Estimates only: a machine-learned model predicted what each named method would give, and no value below is a calculation or measurement. Some random noise has been added.

With ML-HSE06, the binding energy for the nearest-neighbour pair of the Cu_i defect and one Te atom in place of a host S atom in ZnS (remark: all defects neutral) is 0.2 eV.
Based on ML-HSE06, the association energy (energy released on pairing, with all species neutral) for the Cl-on-C substitution adjacent to an extra Ni atom between lattice sites in C (Fd-3m) is estimated at 3.7 eV.
In the ML-HSE06 description of the 1NN complex of an adsorbed Cu atom with Li on the Mo sublattice in monolayer MoS2 (remark: all defects neutral), the defect-defect binding energy is 2.66 eV.
For the nearest-neighbour pair of an interstitial Mn atom and an extra Fe atom between lattice sites in HfZrO4 (Pc), the ML-HSE06 pair binding strength (energy by which the neutral pair lies below its separate neutral constituents) is 0.9 eV.
Checked the ML-HSE06 pair stabilization energy (energy saved by combining two neutral defects into a neutral complex) for the N-on-Mo substitution next to a single Cr adatom in monolayer MoTe2 and got 2.8 eV.
In ML-HSE06, the pair binding energy (energy of the isolated neutral defects minus that of the neutral pair) associated with the first-neighbour pair formed by one Te atom in place of a host Se atom and an interstitial Co atom in WSe2 (P63/mmc) is 0.3 eV.
The predicted neutral-pair binding energy for a defect pair in Al2O3 (R-3c) with one Cl atom in place of a host O atom next to the Zn interstitial, using ML-HSE06, is -1.2 eV.
The value we adopt for the ML-HSE06 pairwise binding energy of an extra Pt atom between lattice sites paired with substitutional Ba on the Si site at nearest-neighbour distance in SiO2 (remark: all defects neutral) is 7.4 eV.
